{"formula": "trigonal Mg₂Mo₃Nb₄Rh₃RuZr", "sg": "P3m1, no. 156", "xc": "ML-r²SCAN", "shear modulus [GPa]": 86}